{"formula": "Cs2ClF6", "sg": "P1, no. 1", "xc": "ML-r2SCAN meta-GGA", "elastic anisotropy index Aᵁ": 1.62}
{"formula": "SrAl2InPtAu6", "sg": "P4/nmm, no. 129", "xc": "ML-r2SCAN meta-GGA", "crystal density [g/cc]": 12.5}
{"formula": "La4NTeSe2", "sg": "Cmcm", "xc": "ML-r2SCAN+rVV10", "lowest unscreened intraband plasma energy over electric-field directions [eV]": 1.52}
{"formula": "Cs4AgAuAs2", "sg": "C2/m, no. 12", "xc": "ML-r2SCAN+rVV10 shifted to the HSE06 gap", "direct optical absorption onset E_onset at 1 μm⁻¹ [eV]": 1.81}